Estimates from a network trained on simulations for possibly hypothetical materials (not simulated directly).

With ML-DFT-r2SCAN, we obtain for the (100) surface plane of W3Be3C (tungsten beryllium carbide) in Fd-3m a r²SCAN adsorption energy of H of -1.07 eV.
Calculations on the (110) surface plane of Pt3Bi2Te2 (platinum bismuth telluride) in I2_13 with ML-DFT-r2SCAN yield a r²SCAN adsorption energy of O of 1.04 eV.
With ML-RPBE, we obtain for the (100) surface of Ti4FeNi3Pb4 in P-43m a ΔE_ads(OH) at the RPBE level of -1.37 eV.
Calculations on the (101) surface plane of Ta5C4 (tantalum carbide) in I4/mmm with ML-RPBE yield an energy of oxygen adsorption with the revised Perdew–Burke–Ernzerhof (RPBE) functional of -2.01 eV.
Calculations on the (001) surface of Y10V2In4O3 in P21/m with ML-RPBE yield an energy of hydrogen adsorption with the revised Perdew–Burke–Ernzerhof (RPBE) functional of -0.85 eV.
With an ML model of the study of adsorption in HSE06 (starting from r²SCAN's structures), we obtain for the (131) surface of ZnV2Se4 in Cmmm an energy of oxygen adsorption with the Heyd–Scuseria–Ernzerhof (HSE06) functional of 0.44 eV.
Calculations on the (010) surface of Ni12Zn9Ti2Ge in Pmm2 with ML-DFT-r2SCAN yield a r²SCAN adsorption energy of O of -0.21 eV.
With ML-RPBE, we obtain for the (0001) surface plane of Cr6CN2 in P-31m an energy of chlorine adsorption with the revised Perdew–Burke–Ernzerhof (RPBE) functional of -1.50 eV.
With ML-RPBE, we obtain for the (10-10) surface plane of TiAl6Ge2 (titanium aluminum germanide) in P-62m an energy of hydrogen adsorption with the revised Perdew–Burke–Ernzerhof (RPBE) functional of -0.14 eV.
With ML-DFT-r2SCAN, we obtain for the (001) surface plane of Bi3Se2 (bismuth selenide) in P2_1/m a ΔE_H2O* (r2SCAN) of -0.21 eV.
With ML-RPBE, we obtain for the (010) surface plane of Y-W compound YW2 in Cmcm an energy of nitrogen adsorption with the revised Perdew–Burke–Ernzerhof (RPBE) functional of -1.98 eV.
Calculations on the (10-11) surface plane of BaIr2As2 (barium iridium arsenide) in P3 with ML-RPBE yield an energy of nitrogen adsorption with the revised Perdew–Burke–Ernzerhof (RPBE) functional of 0.45 eV.